Rough figures, taken from calculations and perturbed at random.

Note that the approximate hybrid DFT (HSE06) E_b (p-type limit, E_F = E_v, positive = bound) for Li_i–Ga_Si in alpha-quartz silica (P3_221) (remark: Ga_Si–Li_i can rearrange into a lower defect) is 0.31 eV.
For reference, the approximate hybrid DFT (HSE06) E_b ((Mg_Zn-W_In)^2+ formed from Mg_Zn^0 + W_In^2+, positive = bound) for Mg on Zn's site next to W on In's site in InGaZnO4 (P2/m, an ordered alloy) is about 0.0 eV.
The table lists the approximate hybrid DFT (HSE06) E_b (E_F = E_v + E_g/2, positive = bound) for S_P–N_P in ZB indium phosphide as about 0.1 eV.
Result for Y_Zr–La_Hf in monoclinic ordered Hf0.5Zr0.5O2 (Pc, ordered arrangement of the alloy atoms) (remark: the host may rearrange around La_Hf(+1)), approximate DFT (r2SCAN) level, E_b ((La_Hf-Y_Zr)^0 formed from La_Hf^1+ + Y_Zr^1-, positive = bound): about 0.52 eV.
The approximate DFT (r2SCAN) number for the E_b ((F_O-La_Hf)^1+ formed from F_O^1+ + La_Hf^0, positive = bound) of La_Hf–F_O in monoclinic ordered Hf0.5Zr0.5O2 (Pc, ordered arrangement of the alloy atoms) is about 0.2 eV.
Next is Se_Si–Pt_Si in silicon-I, where approximate hybrid DFT (HSE06) puts the E_b (p-type limit, E_F = E_v, positive = bound) at about 0.68 eV.
Within approximate hybrid DFT (HSE06), the E_b (p-type limit, E_F = E_v, positive = bound) for V_Si–As_Si in 4H-silicon carbide (remark: As_Si–v_Si(+1) can rearrange into a lower defect; As_Si–v_Si can rearrange into a lower defect; v_Si can rearrange into a lower defect) comes to 0.21 eV.
We report the approximate hybrid DFT (HSE06) E_b ((S_O-W_Hf)^1- formed from S_O^0 + W_Hf^1-, positive = bound) for W_Hf–S_O in monoclinic hafnium oxide (P2_1/c) (remark: a level of S_O–W_Hf may be missing) as 1.45 eV.
